Estimates, from a fitted model

# ML-estimated Debye temperature Θ_D [K]; ML-estimated volume per atom [Å³ per atom]; ML-estimated heat conductivity [W/mK]; ML-estimated modulus of compression [gigapascals]; ML-estimated melting point [K]
Ag2ZnNb4S12, 270, 19.8, 1.2, 71, 1322
PtGe5, 310, 18.2, 14, 109, 858
Mg15ZnIn6Rh, 280, 22, 35, 48.9, 811
Sc2Sn, 340, 23, 4.9, 73, 2118
CrAs0.31Sb0.69, 340, 18.3, 9, 91, 1351
RbBaFe4As4 (P4/mmm, no. 123), 270, 21, 2.3, 54, 1481
Mo3Sb4.3Te2.7, 270, 23, 3.1, 99, 1463
Ti4Ir2Cu, 350, 15.1, 8, 194, 1730